Rough figures, taken from calculations and perturbed at random

approximate HSE06 gives Mg on Hf's site next to Ti on Hf's site in HfO2 in Pca21 (remark: the host may rearrange around Mg_Hf–Ti_Hf(0)) a thermodynamic 0/-2 level above the valence band of 1.66 eV. approximate HSE06 gives Hf on the Y site paired with interstitial H in cubic Y2O3 in Ia-3 an energy lowering upon pairing, Hf_Y(+1) + H_i(-1) → Hf_Y–H_i(0) of 0.43 eV.